# Properties predicted by machine learning

When I-42d ZnSnP2(100) on Fm-3m NaCl(100) is calculated with ML-r2SCAN+rVV10 with HSE06 band edges, the valence offset (film less substrate) is 2.11 eV.
When an InP(110) (F-43m)/SrBr2(001) (P4/n) heterostructure is calculated with ML-r2SCAN+rVV10 with HSE06 band edges, the valence offset (film less substrate) is 1.93 eV.
We ran ML-r2SCAN+rVV10 with HSE06 band edges on a BeTe(100) (F-43m)/AgTaF6(001) (P42/mcm) heterostructure and found that its valence offset (film less substrate) is 4.04 eV.
We ran ML-r2SCAN+rVV10 with HSE06 band edges on a Ca3SnO(110) (Pm-3m)/CdTe(111)B (F-43m) heterostructure and found that its valence offset (film less substrate) is 1.63 eV.
When Fm-3m RbBr(100) on Aem2 Bi2TeO5(100) is calculated with ML-r2SCAN+rVV10 with HSE06 band edges, the valence offset (film less substrate) is -0.49 eV.
When a HgCdO2(100) (C2/m)/CsS(011) (Immm) heterostructure is calculated with ML-r2SCAN+rVV10 with HSE06 band edges, the valence offset (film less substrate) is -1.44 eV.
We ran ML-r2SCAN+rVV10 with HSE06 band edges on a RbSmO2(10-14) (R-3m)/LuNbO4(010) (C2/c) heterostructure (remark: 4f levels left out) and found that its valence offset (film less substrate) is 1.40 eV.
We ran ML-r2SCAN+rVV10 with HSE06 band edges on a BaTe(100) (Fm-3m)/OsSi(100) (P213) heterostructure and found that its valence offset (film less substrate) is -0.94 eV.
We ran ML-r2SCAN+rVV10 with HSE06 band edges on an AlNbO4(001) (C2/m)/KCl(110) (Fm-3m) heterostructure and found that its valence offset (film less substrate) is -0.40 eV.
We ran ML-r2SCAN+rVV10 with HSE06 band edges on P-4m2 CdZnTe2(112) [zincblende (110)] on Pmna PdP2O6(210) and found that its valence offset (film less substrate) is 1.57 eV.
We ran ML-r2SCAN+rVV10 with HSE06 band edges on a LuNbO4(110) (C2/c)/V2Se9(110) (C2/c) heterostructure and found that its valence offset (film less substrate) is -1.90 eV.
We ran ML-r2SCAN+rVV10 with HSE06 band edges on a CaS(100) (Fm-3m)/NiF2(110) (P42/mnm) heterostructure and found that its valence offset (film less substrate) is 2.71 eV.
When a NiO(100) (Fm-3m)/CuGaSe2(110) (I-42d) heterostructure is calculated with ML-r2SCAN+rVV10 with HSE06 band edges, the valence offset (film less substrate) is -0.84 eV.
We ran ML-r2SCAN+rVV10 with HSE06 band edges on Cmce BaSiN2(010) on Fm-3m KF(100) and found that its valence offset (film less substrate) is 5.52 eV.
When a Zn3Mo2O9(101) (P21/m)/YAlO3(100) (Pnma) heterostructure is calculated with ML-r2SCAN+rVV10 with HSE06 band edges, the valence offset (film less substrate) is 0.30 eV.
When a Ba2CaWO6(112) (I4/m)/CuInS2(110) (I-42d) heterostructure is calculated with ML-r2SCAN+rVV10 with HSE06 band edges, the valence offset (film less substrate) is -2.47 eV.